* RbLi(OH)Br in #11: ML-r²SCAN with spin–orbit coupling conduction-band spin-splitting coefficient α 0.000 eV Å
* Ba$_3$CdPdO$_6$ in #167: ML-DFT (r2SCAN) vibrational Helmholtz energy A$_{vib}$ at 1000 K -305 meV per atom
* Mo$_3$Zn in #2: ML-DFT (r2SCAN) interband ε$_2$ at 0.75 eV 61
* Hf$_2$NiRu in #225: ML-DFT (r2SCAN) interband ε$_2$ at 0.5 eV 87
* Zr$_2$In$_2$GeS$_6$ in #9: ML-r²SCAN+rVV10 shifted to the HSE06 gap Abbe value 7
* Hf$_2$MnAg in #123: ML-DFT (r2SCAN) inverse volume compressibility 134 GPa
* Mn3Ga2Ge2 in Cmmm: ML-DFT (r2SCAN) magnetic moment per atom 0.00 μB/atom
* Sr$_2$Mg(GaO$_3$)$_2$ in #12: ML-r²SCAN+U Debye characteristic temperature from the first moment of the phonon spectrum 631 K
* Zn$_3$BiSbPCl$_9$ in #1: ML-hybrid DFT (HSE06) predicted minimum direct band gap with spin-orbit coupling 2.9 eV
* In$_4$Ge$_2$Te$_4$S$_5$ in #44: ML-r²SCAN and r²SCAN+rVV10 optical reflectivity at photon energies below E$_g$ 0.23
* a-Ge–Si–Sb–Te (34 at.% Ge, 23 at.% Si, 12 at.% Sb and 31 at.% Te): ML-r²SCAN+rVV10 (remark: a learned potential made the glass) mean bond length ⟨d⟩ 2.57 Å
* RbSc$_2$F$_7$ in #65, evaluated at temperature T = 300 K: ML-DFT (r2SCAN) C$_V$/V 2.4 MJ/(m³ K)
* SrSiBi in #8: ML-r²SCAN+rVV10 CIELAB lightness 73
* Mg$_4$Zn$_5$Al in #123: ML-DFT (r2SCAN) elastic constant C$_{33}$ 73 GPa
* Ca$_7$Mg$_3$O$_{10}$ in #38: ML-DFT (r2SCAN) hole effective mass along [001] 1.8 mₑ
* CuMg$_2$InS$_4$ in #121, N-for-S substitution: ML-hybrid DFT (HSE06) (remark: further charges may be stable) acceptor level (0/-1) below E$_c$ 1.4 eV